Q: What does ML-r²SCAN+rVV10 give for hexagonal Ca3Ti2Sn10Te8S12 [P-6m2]?
A: The √⟨v_F²⟩ is 3.46 ×10⁵ m/s.

Task: estimate the ML-r2SCAN result for orthorhombic Rb3Au4 [Cmcm].
Answer: imaginary part of the dielectric constant due to interband transitions at 1.25 eV 7.4